## CuZn3O4 (P3m1)
ML-DFT (r2SCAN) results
remark: without LO-TO splitting
top zone-centre optical mode: 598 cm^-1

## La₄RhAg (F4̄3m, no. 216)
ML-DFT (r2SCAN) results
bulk modulus B: 48 GPa

## ZrO₂(100) [P4₂/nmc] covered by CuAl₂(101) [I4/mcm], lattice match 3
ML-r2SCAN+rVV10 with HSE06 band edges results
remark: this method failed a lab check
electron Schottky barrier: 1.0 eV

## Sb(0001) on Zr-ended CaZrO3(010) (orthorhombic perovskite structure)
ML-r2SCAN+rVV10 with HSE06 band edges results
electron Schottky barrier: 3.0 eV